Wherever a method is named below, the value is a machine-learned estimate of what it would give, not a calculation or measurement. Some random noise has been added.

For a system consisting of interstitial vanadium paired with a vacant N site in BN (F-43m, no. 216), the surrogate DFT-HSE06 E<sub>b</sub> for neutral defects (positive if bound) is about 7.2 eV.
The table lists the surrogate DFT-HSE06 binding energy Eb (energy released on pairing) for neutral defects for a Co–C defect pair (Co(Zn)–C(i)) in zincblende SZn as about 4.14 eV.
Evaluating the binding energy for neutral pair from neutral constituents (positive if bound) for the Si–Ag complex (Si<sub>S</sub>–Ag<sub>i</sub>) in zinc-blende SZn (F-43m, #216) with surrogate DFT-HSE06 gives about 3.3 eV.
According to surrogate DFT-HSE06, the complex binding energy for neutral pair from neutral constituents (positive means attraction) for O-site F adjacent to a Ni interstitial defect in rutile TiO$_{2}$ equals 0.1 eV.
With exchange and correlation described by surrogate DFT-HSE06, the E_bind (neutral pair from neutral constituents, isolated defects minus complex) for C on O's site next to Cu on Sn's site in alpha-SnO (P4/nmm) is 0.6 eV.
Q: What is the surrogate DFT-HSE06 binding energy E_b (positive if bound) for neutral pair from neutral constituents for the (W_i–La_Ga) defect complex in alpha-gallium mononitride? A: 0.5 eV.
At the surrogate DFT-HSE06 level, the binding energy E_b (positive means attraction) for neutral pair from neutral constituents for a pair made of a Cu-for-Ca substitution and a N-for-F substitution in Ca1 F2 (Fm-3m) is 2.2 eV.
We consider a complex of a sulfur dopant on an oxygen site and a phosphorus dopant on an oxygen site in MgO, for which the surrogate DFT-HSE06 binding energy (positive if they attract) (between neutral defects) is 0.0 eV.
Density functional theory with surrogate DFT-HSE06 puts the pair binding energy (neutral pair from neutral constituents, energy released on pairing) for the antimony-carbon pair (Sb_In–C_O) in bixbyite In2O3 at 1.75 eV.
Within the surrogate DFT-HSE06 approximation, the pairing energy for neutral defects (energy cost of separating the pair) for the barium–chlorine complex (Ba_Mg–Cl_i) in cubic MgO (Fm-3m) takes the value about 1.2 eV.
As for the Te_As–B_Al pair in zinc-blende AlAs (F-43m), the association energy (positive if bound) for neutral pair from neutral constituents with surrogate DFT-HSE06 comes out at 0.7 eV.
In the case of an adsorbed fluorine atom and one oxygen atom adsorbed on the sheet side by side in single-layer WS$_2$, the defect binding energy (pair and separate parts all uncharged, positive means bound) from surrogate DFT-HSE06 is 1.0 eV.
